{"compound": "Sr2CdSe3", "space_group": "P-3m1", "method": "ML-r2SCAN", "static εr": 16.3}
{"compound": "orthorhombic Nd3PS3", "space_group": "No. 62", "method": "ML-r2SCAN", "static εr": 21.5}
{"compound": "tetragonal BaSiGeS5", "space_group": "No. 119", "method": "ML-r2SCAN and r2SCAN+rVV10", "static εr": 8.0}
{"compound": "Er2Pd2O7", "space_group": "Fd-3m", "method": "ML-r2SCAN+U and HSE06", "static εr": 14.9}
{"compound": "orthorhombic La2O2(SeO3)", "space_group": "No. 39", "method": "ML-r2SCANh", "static εr": 13.0}
{"compound": "rhombohedral ZnCu2MoO6", "space_group": "No. 146", "method": "ML-r2SCAN+U and HSE06", "static εr": 21.6}
{"compound": "monoclinic SrLu8Ga2Bi2O17", "space_group": "No. 5", "method": "ML-r2SCAN", "static εr": 20.2}
{"compound": "hexagonal Nd2Y6Se9Br2O25F2", "space_group": "No. 176", "method": "ML-r2SCAN", "static εr": 11.5}
{"compound": "monoclinic Li2CaSnBaTe4", "space_group": "No. 8", "method": "ML-r2SCANh", "static εr": 24.4}
{"compound": "cubic nickel dichromate (NiCr2O7)", "space_group": "No. 205", "method": "ML-r2SCAN+U and HSE06", "static εr": 6.26}
{"compound": "tetragonal SbCOF5", "space_group": "No. 111", "method": "ML-r2SCAN and r2SCAN+rVV10", "static εr": 5.38}
{"compound": "tetragonal potassium tetrafluorobromate (KBrF4)", "space_group": "No. 140", "method": "ML-r2SCAN+U and HSE06", "static εr": 5.45}
{"compound": "tetragonal K4Ru2OBr10", "space_group": "No. 139", "method": "ML-r2SCAN and r2SCAN+rVV10", "static εr": 8.7}
{"compound": "monoclinic FrRb3Zr2F12", "space_group": "No. 3", "method": "ML-r2SCAN", "static εr": 7.5}
{"compound": "triclinic Zn4As2Se", "space_group": "No. 1", "method": "ML-r2SCANh", "static εr": 21.0}
{"compound": "monoclinic Pb2GaBiS5", "space_group": "No. 8", "method": "ML-r2SCAN and r2SCAN+rVV10", "static εr": 46.4}